Estimates, from a fitted model

compound | ML-estimated Debye temperature [K]
YOI = 223
Br9 Gd4 Li2 S2 = 183
Ho3.85RhMg1.15 = 201
Ag2 Sn1 Yb1 = 174
I1 Rb1 Te3 Zr1 [Pnma] = 140
As6 Rh6 Ru2 Sr3 Ta2 = 261
Ba1 In4 N12 = 321
Bi1.84Sb0.16Rh3.5S2 = 203
Nb0.71Hf0.29 = 199
Er1 P1 Pt1 [P213] = 263
Ce1 Pd2 Sb2 = 200
Hf1 P1 Si1 = 455
Al4 Ca1 Ir1 Si2 = 440
Ba2 O2 Se2 V1 Zn2 = 235
ZrNiSn0.96O0.04 = 393
Mg1 Rh1 Sn1 [P-62m] = 290
Rb3AsO4 = 229
Br5 Nb3 = 173
NiSr3 = 152
BaPdIn3 = 204
Co0.4Fe1.6CrGa = 407
Au1 In1 Se4 = 175
Sb2Rh2.8Ti0.7O2 = 305
CsBrCu5P0.05V1.95O10 [P-3] = 301